Estimates from a network trained on simulations for real and hypothetical materials (not first-principles results).

1. Ca5Mn5Se2S3O5 (space group P-1): ML-r2SCAN distance to the next conduction band of its spin 0.1 eV
2. In₅Sn₂Bi₄ (space group P2/m): ML-r2SCAN+rVV10 permittivity at 633 nm (ε2) 26
3. CoMnO₂ (space group C2/m): ML-r2SCAN+U electron density of states mass 1.5 m_e
4. C₂₂H₈F₈I₄ (space group P1̄): ML-r2SCAN+rVV10 estimated least direct gap 3.2 eV
5. IrNiCu (space group P4/nmm): ML-r2SCAN hydrostatic bulk modulus 238 GPa
6. SrMnSiO4(OH) (space group P212121): ML-r2SCAN+U elastic constant (C44) 56 GPa
7. Mn₆Ni₃BiSb₂ (space group Pmmn): ML-r2SCAN width of hyperbolic range 0.00 eV
8. RaYAgSeS₂ (space group Cmcm): ML-r2SCAN and r2SCAN+rVV10 highest polar longitudinal frequency 283 cm-1
9. Cd(0001) on top of TiC(110): ML-r2SCAN+rVV10 spacing 2.2 Å
10. PdRhCu₆ (space group I4mm): ML-r2SCAN interband ε2 (2 eV) 19
11. Sr₂CaInN₃ (space group P4/mmm), (110) facet, from the bulk band edges: ML-HSE06 electron affinity 2.4 eV
12. Er₅PdPb₃ (space group P6₃/mcm): ML-r2SCAN wavelength (dip in reflectance) 558 nm